Neural-network predictions for real and hypothetical materials (not simulated directly)

BaMo2TeO9 (P2_1, No. 4) by ML-r²SCAN -> maximum e_31,f 0.89 C/m2